Approximate values from a learned model for possibly hypothetical materials:

1. GaHfF7 (Pca2_1, no. 29): ML-HSE06 predicted energy band gap 8.51 eV
2. Na2LaYbO4 (Cm): ML-HSE06 predicted energy band gap 4.62 eV
3. Ba2ScO3Cl (P4/nmm, no. 129): ML-GW (G0W0 from r2SCAN) predicted energy band gap 5.83 eV
4. V13Cu17NO3 (P-1): ML-HSE06 predicted energy band gap 0.00 eV
5. Mg4Nb5Zn7Ir2 (P-4m2): ML-HSE06 predicted energy band gap 0.00 eV
6. BeAl2GeN4 (Pc, no. 7): ML-HSE06+D3 predicted energy band gap 5.54 eV
7. Y9Ga5S21 (P63): ML-HSE06 predicted energy band gap 2.88 eV
8. Cs2La2AsS2 (R-3m): ML-HSE06 predicted energy band gap 0.00 eV
9. Ca2Ni9O13 (R-3m): ML-HSE06 predicted energy band gap 0.05 eV
10. CaGa2I8 (C2/m): ML-HSE06 predicted energy band gap 3.05 eV
11. Pr4Zn2FeGe5 (P3m1, no. 156): ML-HSE06 (remark: 4f levels left out) predicted energy band gap 0.00 eV
12. KAsOF2 (P4/mmm, no. 123): ML-HSE06 predicted energy band gap 3.43 eV